Machine-learning estimates, not calculations

Compound & Functional & Remark & Result \\
\hline
cubic Ge(110) covered by cubic SrPd₂(111) & ML-r²SCAN+rVV10 & this method failed a lab check: work of separation & work of separation (WoS) 1.99 J m⁻² \\
RuO₂(100) with a Ru(0001) overlayer & ML-r²SCAN+rVV10 & this method has passed no lab check, and failed one on pairs that react & interfacial cleavage energy 2.94 J m⁻² \\
Pm-3m ScRh3(100) on Pm-3m VIr3(111) & ML-r²SCAN+rVV10 & - & work of separation (WoS) 4.95 J m⁻² \\
cubic Si(111) covered by tetragonal NbPd₃(112) & ML-r²SCAN+rVV10 & this method failed a lab check: work of separation & work of separation (WoS) 3.38 J m⁻² \\
cubic BP(100) covered by fcc Pt(100) & ML-r²SCAN+rVV10 & this method failed a lab check: work of separation & work of separation (WoS) 4.72 J m⁻² \\
Li₂O(110) with a Na(110) overlayer & ML-r²SCAN+rVV10 & this method failed a lab check: a work of adhesion's change between two substrates & interfacial cleavage energy 0.4 J m⁻² \\
delafossite PtCoO₂(0001) covered by TaN(101̄0) (P6̄m2) & ML-r²SCAN+rVV10 & - & work of separation (WoS) 4.09 J m⁻² \\
hexagonal Ru(101̄1) covered by tetragonal NbPd₃(101) & ML-r²SCAN+rVV10 & - & work of separation (WoS) 5.45 J m⁻² \\
wurtzite-derived Zn₂PN₃(100) covered by tetragonal HfH₂(101) & ML-r²SCAN+rVV10 & this method failed a lab check: work of separation & work of separation (WoS) 1.6 J m⁻² \\
cubic ZnGa₂O₄(110) covered by cubic YPt₃(100) & ML-r²SCAN+rVV10 & this method failed a lab check: work of separation & work of separation (WoS) 1.85 J m⁻² \\
tetragonal Ca₃BN₃(110) covered by hexagonal Zr(101̄0) & ML-r²SCAN+rVV10 & this method failed a lab check: work of separation & work of separation (WoS) 2.13 J m⁻² \\
tetragonal ZrAl₃(001) covered by tetragonal FePt(100) & ML-r²SCAN+rVV10 & - & work of separation (WoS) 4.16 J m⁻² \\
P-31c Ti6O(0001) on C2/c Ta6S(001) & ML-r²SCAN+rVV10 & - & work of separation (WoS) 4.4 J m⁻² \\
tetragonal YB₄(100) covered by fcc Pd(111) & ML-r²SCAN+rVV10 & - & work of separation (WoS) 3.6 J m⁻² \\
cubic Pd₃Sn(111) covered by C15 MgCu₂(110) & ML-r²SCAN+rVV10 & - & work of separation (WoS) 2.73 J m⁻² \\
cubic Yb(111) covered by bcc Li(110) & ML-r²SCAN+rVV10 & - & work of separation (WoS) 1.28 J m⁻² \\
Fm-3m TaC(100) on P63/mmc Os(0001) & ML-r²SCAN+rVV10 & - & work of separation (WoS) 3.57 J m⁻² \\
hexagonal Re(0001) covered by AuCu3-type TmIn₃(100) & ML-r²SCAN+rVV10 & - & work of separation (WoS) 3.27 J m⁻² \\
orthorhombic TlAgTe(001) covered by fcc Pt(111) & ML-r²SCAN+rVV10 & this method failed a lab check: work of separation & work of separation (WoS) 2.1 J m⁻² \\
perovskite GdScO₃(100) covered by orthorhombic Ag₂SiO₃(010) & ML-r²SCAN+rVV10 & - & work of separation (WoS) 1.49 J m⁻² \\
tetragonal CuAu(110) covered by tetragonal TiSb₂(112) & ML-r²SCAN+rVV10 & - & work of separation (WoS) 1.93 J m⁻² \\
β′-NbRu(110) covered by tetragonal Sn(101) & ML-r²SCAN+rVV10 & - & work of separation (WoS) 3.05 J m⁻² \\
Pnnm PtGe2(010) on Im-3m Ta(100) & ML-r²SCAN+rVV10 & - & work of separation (WoS) 3.77 J m⁻² \\
P63/mmc Os(0001) on F-43m GaAs(111)A & ML-r²SCAN+rVV10 & this method failed a lab check: work of separation & work of separation (WoS) 2.11 J m⁻² \\